1. AgCd2GaS4 (010) grown on Si (111): ML-r2SCAN+rVV10 (remark: this method failed a lab check) work of separation 1.62 J/m²
2. BaGa10Ni2Ru [I4/mcm]: ML-r²SCAN formation energy -0.35 eV/atom
3. amorphous Ag62B38 oxide: ML-r2SCAN with HSE06's shift (remark: a learned potential made the glass; this method failed a lab check) predicted Tauc gap 2.72 eV
4. melt-quenched amorphous Hf0.87Si0.08Y0.05O1.97: ML-r²SCAN (remark: a learned potential made the glass) static dielectric constant 17.7
5. BiCa3O6Rh [R-3c]: ML-r²SCAN mean linear thermal expansion at 300 K 12.4 ppm/K
6. TiTc (110) grown on Nb2AlC (0001): ML-r2SCAN+rVV10 (remark: this method failed a lab check) work of separation 5.28 J/m²
7. SnSe (010) (Cmcm) on CaS (100): ML-r2SCAN+rVV10 with HSE06 band edges valence offset (film less substrate) 1.46 eV
8. Ag3Bi7Ni3O23 [P2_1]: ML-r2SCAN+U formation energy -0.90 eV/atom